Machine-learning estimates, not calculations

When W-site Li next to interstitial C in tungstenite (tungsten(IV) sulfide) in P63/mmc, no. 194 is calculated with ML-hybrid DFT (HSE06) (remark: shallow levels aren't counted), the (0/1−) level relative to the valence band maximum is 0.44 eV.
When Al-site Ag next to Al-site In in α-aluminum(III) oxide is calculated with ML-hybrid DFT (HSE06), the binding energy for (Ag_Al-In_Al)^{1-} from Ag_Al^{1-} + In_Al^{0} (positive means attraction) is 0.17 eV.
When O-site C next to interstitial C in monoclinic gallium sesquioxide is calculated with estimated hybrid DFT (HSE06), the binding energy for (C_O-C_i)^{0} from C_O^{0} + C_i^{0} (positive means attraction) is 2.53 eV.
When vacancy-assisted diffusion of substitutional Sn on C sites in 4H-carborundum in P63mc, no. 186 (-1 charge state) is calculated with ML-estimated DFT (r2SCAN), the migration barrier is 5.11 eV.
We ran ML-estimated hybrid DFT (HSE06) on In-site Cu next to P-site Ga in zincblende indium monophosphide (remark: shallow levels aren't counted) and found that its (2+/0) level relative to the valence band maximum is 0.65 eV.
When Al on Si's site next to a vacancy of Si in alpha-quartz SiO2 in P3221 is calculated with ML-hybrid DFT (HSE06) (remark: shallow levels aren't counted), the (2−/3−) level relative to the valence band maximum is 5.5 eV.
When Hf-site Al next to interstitial N in baddeleyite-type hafnium(IV) oxide is calculated with ML-predicted hybrid DFT (HSE06) (remark: shallow levels aren't counted), the (2+/1+) level relative to the valence band maximum is 1.72 eV.
We ran estimated hybrid DFT (HSE06) on Ti-site Zn next to interstitial K in rutile titanium(IV) oxide (remark: shallow levels aren't counted) and found that its (1+/1−) level relative to the valence band maximum is 0.59 eV.